monoclinic FeCu2Bi2Te2O9 in P21/m, no. 11 | ML-r2SCAN+U | effective mass of holes 13.1 m₀
tetragonal Mg2BeCdSe4 in I-42d, no. 122 | ML-HSE06 with spin-orbit coupling where it matters, averaged at 300 K, over all directions | HSE06 mean hole effective mass m_h* 0.99 m₀
Sc3Cd4InSb4Se4 in P21/m | ML-r2SCAN+rVV10, averaged at 300 K | mean hole effective mass m_h* 0.316 m₀
orthorhombic NaGe3AsP2 in Pmc21, no. 26 | ML-r²SCAN | effective mass of holes 0.81 m₀
monoclinic K6Ge2O7 in P21/c, no. 14 | ML-r²SCAN | effective mass of holes 18.8 m₀
triclinic C14H13ClF4Ti2O in P-1, no. 2 | ML-r2SCAN+rVV10 | effective mass of holes 12.2 m₀
monoclinic YCoW2O8 in P2, no. 3 | ML-r2SCAN+U | effective mass of holes 9.6 m₀
monoclinic K2Fe3Br3Cl6 in C2, no. 5 | ML-r2SCAN+U+rVV10 | effective mass of holes 25.2 m₀
triclinic Cr5Mo3O20 in P-1, no. 2 | ML-r2SCAN+U | effective mass of holes 11.1 m₀
LiAg2SbO4 in I-4 | ML-r2SCAN+rVV10 | effective mass of holes 2.99 m₀
hexagonal CsGdSeO in P63mc, no. 186 | ML-r2SCAN+rVV10 | effective mass of holes 1.46 m₀
rhombohedral HgBe3F6 in R3m, no. 160 | ML-r2SCAN+rVV10, averaged at 300 K | mean hole effective mass m_h* 1.32 m₀
monoclinic In2CoNi2B2O10 in P21/m, no. 11 | ML-r²SCAN | effective mass of holes 3.8 m₀
monoclinic Ac2BeIrO6 in P21/c, no. 14 | ML-r²SCAN | effective mass of holes 4.0 m₀
orthorhombic Cs2MnSiS4 in Fddd, no. 70 | ML-r2SCAN+rVV10 | effective mass of holes 11.0 m₀
monoclinic PtIrBr7 in P21/c, no. 14 | ML-HSE06 with spin-orbit coupling where it matters, averaged at 300 K | HSE06 mean hole effective mass m_h* 3.09 m₀
monoclinic SrCaTeSeO8 in C2/m, no. 12 | ML-r2SCAN+rVV10 | effective mass of holes 3.8 m₀
triclinic Ca3ZrSiNi6O13 in P-1, no. 2 | ML-r2SCAN+U | effective mass of holes 4.1 m₀
SrIn4Ni5O15 in P21/c | ML-r2SCAN+U | effective mass of holes 1.84 m₀
monoclinic (NH4)2WO4 in C2/c, no. 15 | ML-r2SCAN+rVV10 | effective mass of holes 8.5 m₀
tetragonal Rb4UO5 in I4/m, no. 87 | ML-r²SCAN | effective mass of holes 4.9 m₀
rhombohedral K2PtTe3O12 in R-3m, no. 166 | ML-r²SCAN | effective mass of holes 3.3 m₀
tetragonal NaLi5O3 in P4/nmm, no. 129 | ML-r²SCAN | effective mass of holes 2.65 m₀
orthorhombic FrAcSbHAu2 in Fmm2, no. 42 | ML-r²SCAN | effective mass of holes 0.51 m₀
monoclinic AlSe2O5F in P2/c, no. 13 | ML-r²SCAN | effective mass of holes 2.72 m₀
Li2Mg3TiIn2S9 in R3 | ML-r2SCAN+rVV10 | effective mass of holes 2.05 m₀
monoclinic Zn3AsP in P21/m, no. 11 | ML-r²SCAN | effective mass of holes 0.320 m₀
tetragonal CuInSiS4 in I-4, no. 82 | ML-r2SCAN+rVV10 | effective mass of holes 2.03 m₀
monoclinic ScIn3Ti2O10 in P21, no. 4 | ML-r2SCAN+U | effective mass of holes 4.0 m₀
orthorhombic YBiTeO2 in Ama2, no. 40 | ML-r²SCAN | effective mass of holes 0.45 m₀
triclinic C22H10Br2I4 in P-1, no. 2 | ML-r2SCAN+rVV10 | effective mass of holes 3.6 m₀
CrVMoO7 in P2 | ML-r²SCAN | effective mass of holes 8.0 m₀